# Output of a DFT surrogate (not calculations)

Within ML-r2SCAN+rVV10, Ti6Al3Cu3Sb4As6 (#187) is found to have an elastic constant C12 of 69 GPa.

SrIrIn2 (#63) was studied in ML-DFT (r2SCAN), where its elastic constant C12 equals 39 GPa.